Surrogate-model predictions

Crystal & Space group & System & Functional & Stabilization energy of the pair in H_i(-1) + Ni_i(-2) → H_i–Ni_i(-3) [eV] \\
\hline
monoclinic HfO2 & P21/c & interstitial Ni atom in the first coordination shell of a single H interstitial & ML-predicted HSE06 & 0.05 \\